ML estimates

Calculations on IrAs2 (Cm, #8) with ML-r²SCAN+rVV10 (remark: without LO-TO splitting) yield a highest phonon wavenumber at q = 0 (without LO–TO splitting) of 307 cm-1. With ML-r2SCAN, we obtain for RbAg2PW2S8 (Cm) (remark: without LO-TO splitting) a highest phonon wavenumber at q = 0 (without LO–TO splitting) of 575 cm-1. Calculations on K4(H2P2O7)2·H2O (C2/c, #15) with ML-PBE0 (remark: without LO-TO splitting) yield a highest phonon wavenumber at q = 0 (without LO–TO splitting) of 3227 cm-1. With ML-r²SCAN+rVV10, we obtain for TlNdAg2S3 (Pnma, #62) (remark: without LO-TO splitting) a highest phonon wavenumber at q = 0 (without LO–TO splitting) of 307 cm-1. Calculations on Cu2BeSiS4 (I-42m, #121) with ML-HSEsol (remark: without LO-TO splitting) yield a highest phonon wavenumber at q = 0 (without LO–TO splitting) of 606 cm-1. With ML-r2SCAN, we obtain for NbC (P63/mmc, #194) (remark: without LO-TO splitting) a highest phonon wavenumber at q = 0 (without LO–TO splitting) of 678 cm-1. Calculations on Sr2YAlS5 (Cmc21, #36) with ML-r2SCAN (remark: without LO-TO splitting) yield a highest phonon wavenumber at q = 0 (without LO–TO splitting) of 503 cm-1. With ML-PBEsol+U, we obtain for NiV2O4 (I41/a, #88) (remark: without LO-TO splitting) a highest phonon wavenumber at q = 0 (without LO–TO splitting) of 655 cm-1.